ML-DFT-r2SCAN predicts that strontium zinc palladium fluoride (SrZn₆Pd₇F₄₂) (space group R3̄) (remark: without LO-TO splitting) has a top optical phonon of 634 cm-1.